We used a machine-learned model to estimate what the named method would give for every value below; these are not calculations or measurements. Some random noise has been added.

Our surrogate r2SCAN estimate of the energy of segregation (dopant at the optimal interface site minus dopant in the semiconductor) for substitutional S sitting between the Pt film and the Ge(001) surface (remark: an idealized interface) is about -2.1 eV.
The surrogate r2SCAN data give the segregation energy (final minus initial energy as the dopant leaves the semiconductor interior for the best interface site) for the LaSn3 (relaxed from COD 5910073)/SiGe(110) interface with the Al-on-Si substitution (remark: an idealized interface) as -0.7 eV.
Evaluating the bulk-to-interface segregation energy for an interstitial Mn atom at an interface site in the Zr5Ge3/Si(001) stack (remark: an idealized interface) with surrogate r2SCAN gives -2.5 eV.
The table lists the surrogate r2SCAN interface segregation energy (referenced to the dopant inside the semiconductor, negative if the best interface site attracts it) for a single S interstitial at an interface site in the Ir2Si/Si(110) stack (remark: an idealized interface) as about -2.0 eV.
According to surrogate r2SCAN, the segregation energy (dopant energy at the best interface site minus that inside the semiconductor) for the Al0.6Nd0.4O1.5/Si(001) heterointerface hosting a substitutional Ga atom (remark: an idealized interface; a learned potential made the glass) equals about -0.3 eV.
Surrogate r2SCAN predicts the dopant segregation energy (best interface site relative to the semiconductor interior, negative if the interface is preferred) for Ti2Pd (relaxed from COD 1522585) on Si(110) with substitutional P on the Si site at the interface (remark: an idealized interface) to be -1.80 eV.
With exchange and correlation described by surrogate r2SCAN, the interface segregation energy (referenced to the dopant inside the semiconductor, negative if the best interface site attracts it) for one W atom in an interstitial position at the junction of NiGe and Si(110) (remark: an idealized interface) is about -2.3 eV.
For In on the Si sublattice in the interfacial region of CrGe (FeSi type)/Si(111) (remark: an idealized interface), we find the surrogate r2SCAN segregation energy (negative when the best interface site is more stable than a site inside the semiconductor) to be -1.2 eV.
Question: For Mg on the Si sublattice at the interface that Si(111) forms with Zr5Ge3 (remark: an idealized interface), what is the interface segregation energy (lowest-energy interface site minus semiconductor bulk site) in surrogate r2SCAN? Answer: -2.39 eV.
According to surrogate r2SCAN, the solute segregation energy (energy with the dopant at its preferred interface site less that with it in the semiconductor) for one Ru atom in an interstitial position at the interface between LaGe and Si(110) (remark: an idealized interface) equals -2.97 eV.
For a system consisting of the Ta_i defect located at the Si(110)/MoN boundary (remark: an idealized interface), the surrogate r2SCAN best-site segregation energy (interface minus semiconductor interior) is -1.4 eV.
